{"formula": "monoclinic C4H7LiO2", "sg": "P21/c, no. 14", "case": "at 300 kelvin", "xc": "ML-r2SCAN+rVV10", "lattice thermal conductivity κ_l in the absence of isotopic disorder [W/m-K]": 1.9}